Estimates, from a fitted model

Columns: ML-estimated highest phonon frequency [meV]; ML-estimated Debye temperature [K]; ML-estimated volume per atom [Å³ per atom]; ML-estimated modulus of compression [GPa]; ML-estimated thermal conductivity λ [W/(m K)]
LiAl2Au is 47.4, 331, 15.3, 95, 47.3
FeNdS0.9Se2.1 is 39.6, 236, 22, 64, 1.26
Cs2PtN2 is 133, 143, 27, 26.8, 1.79
rhombohedral MgO6Si2Sr (R-3) is 132, 593, 11.8, 108, 3.75
SbClSe is 32.4, 165, 27, 25.5, 1.10
K2ZnSiO4 is 117, 400, 14.7, 66, 2.19
Nd2FePdO6 is 77.5, 389, 12.1, 166, 3.01
YTeF is 40.8, 254, 24, 52, 3.49
RuS(WS4) is 63.6, 224, 21, 29.2, 6.2
Ca3ZnSb2O9 is 94.0, 484, 12.1, 148, 2.56
Ti6In2S is 50.5, 338, 17.4, 117, 2.96
Na12In3FeS12 is 43.5, 257, 23, 31.2, 1.30
Ho3AlC is 47.9, 338, 22, 87, 2.81
AgTi2(AsO4)3 is 124, 436, 13.3, 97, 2.31
La3Al5O12 garnet is 107, 611, 11.9, 166, 8.3